Estimates for ideal, clean interfaces

- tetragonal GeO2(100) with a fluorite-type NiSi2(110) overlayer: ML-estimated r²SCAN+rVV10 (remark: this method failed a lab check: work of separation) work of separation (WoS) 0.7 J/m²
- Ta(110)/scheelite-type SrMoO4(001) interface: ML-estimated r²SCAN+rVV10 (remark: this method failed a lab check: a work of adhesion's change between two substrates) interfacial cleavage energy 1.77 J/m²
- CsCl-type YbPd(111) with a bcc Ta(110) overlayer: ML-estimated r²SCAN+rVV10 work of separation (WoS) 3.58 J/m²
- cubic NaBr(100) with a cubic CaSe(100) overlayer: ML-estimated r²SCAN+rVV10 work of separation (WoS) 0.69 J/m²
- Sr(111)/HfO2(001) (baddeleyite type) interface: ML-estimated r²SCAN+rVV10 (remark: this method failed a lab check: a work of adhesion's change between two substrates) interfacial cleavage energy 1.5 J/m²
- tetragonal Sr3Ti2O7(001) with a fcc Al(110) overlayer: ML-estimated r²SCAN+rVV10 (remark: this method failed a lab check: work of separation) work of separation (WoS) 1.13 J/m²
- β-W(100) with a tetragonal Fe2B(101) overlayer: ML-estimated r²SCAN+rVV10 work of separation (WoS) 5.2 J/m²
- anti-ThCr2Si2-type Gd2BiO2(103) with a tetragonal NbPd3(101) overlayer: ML-estimated r²SCAN+rVV10 work of separation (WoS) 2.78 J/m²
- orthorhombic BaPd(010) with a cubic YbHg(110) overlayer: ML-estimated r²SCAN+rVV10 work of separation (WoS) 1.19 J/m²
- cubic PbTe(100) with an orthorhombic RuSb2(101) overlayer: ML-estimated r²SCAN+rVV10 work of separation (WoS) 1.13 J/m²
- P63/mmc Zn(0001) on R-3c TeO3(01-12): ML-estimated r²SCAN+rVV10 (remark: this method failed a lab check: work of separation) work of separation (WoS) 2.94 J/m²
- orthorhombic MoO3(100) with an orthorhombic ZrSi(010) overlayer: ML-estimated r²SCAN+rVV10 (remark: this method failed a lab check: work of separation) work of separation (WoS) 1.41 J/m²